| Formula | Symmetry | Functional | Remark | Result |
|---|---|---|---|---|
| Rb2CrF6 | Fm-3m | ML-r2SCAN+U | - | equivalent Debye temperature for the first phonon frequency moment 471 K |
| trigonal CaMg2Sb2 (10-11) with a monoclinic SrBi2O4 (100) overlayer | - | ML-r2SCAN+rVV10 | - | shortest interfacial contact distance 2.04 Å |
| Zn2Pt9Sn | P4/mmm | ML-r²SCAN | - | localized surface plasmon resonance quality factor −ε_1/ε_2 at 633 nm 0.04 |
| LaRh3C | Pm-3m | ML-r²SCAN | - | electronic DOS at the Fermi energy 0.175 per eV per atom |
| AuPd2Sn5 | Immm | ML-r²SCAN | - | cohesive energy of the solid 3.66 eV atom⁻¹ |
| Ti4AgGa3 | Pmm2 | ML-r²SCAN | - | imaginary part of the dielectric constant due to interband transitions at 0.5 eV 57 |
| Zr3Sn2 | P6222 | ML-r²SCAN | - | ρλ product along the best axis 14.4 ×10⁻¹⁶ Ω m² |
| Mg6C2Bi3 | I4/mmm | ML-r2SCAN+rVV10 | probably metallic, and in good metals electrons carry most of the heat | κ_L,min 0.554 W/(m K) |
| Sr2Ir3Au4 | Fmmm | ML-r²SCAN | - | cohesive energy including spin-orbit coupling 4.52 eV atom⁻¹ |
| Sc10Nb2HgTe4S4 | P6_3/mmc | ML-HSE | - | estimated band gap with SOC 0.00 eV |
| Sr2AuZnAs | Cmmm | ML-r²SCAN | - | imaginary part of the dielectric constant due to interband transitions at 5 eV 5.76 |
| BaIr2In5 | Immm | ML-r²SCAN | - | heat of formation with spin-orbit effects included -0.40 eV atom⁻¹ |
| Cu(NpO3)(OH) | Pm | ML-r2SCAN+rVV10 | - | vibrational Helmholtz free energy at 1000 K -184 meV atom⁻¹ |
| C7H11MnN5O7 | P-1 | ML-r2SCAN+rVV10 shifted to the HSE06 gap | - | Abbe number 34.4 |
| LaMgSbO | P-3 | ML-r²SCAN | - | intensity of the strongest infrared line 1323 km/mol |
| LiSrBiMoO6 | P2_1 | ML-r2SCAN shifted to the HSE06 gap | - | refractive index in the long-wavelength limit 2.18 |